Pnnm OsP2(101) on Fd-3m Ge(110), fit 4 by ML-r2SCAN+rVV10 with HSE06 band edges → valence band offset ΔEv (positive if lower in Ge) -0.6 eV